Estimated by a model fitted to DFT

compound	functional	work of separation [J m⁻²]
Fm-3m Ir2P(100) on I4/mcm CuAl2(101)	ML-predicted r2SCAN+rVV10	5.2
film of orthorhombic Zr2Se(010) on bct Pa(110)	ML-predicted r2SCAN+rVV10	2.8
P4/nmm LaOF(100) on F-43m ZnTe(100)	ML-predicted r2SCAN+rVV10	0.9
film of cubic MgPd(110) on orthorhombic NiSi(001)	ML-predicted r2SCAN+rVV10	2.7
film of orthorhombic TiGe2(111) on rock-salt InTe(111)	ML-predicted r2SCAN+rVV10	1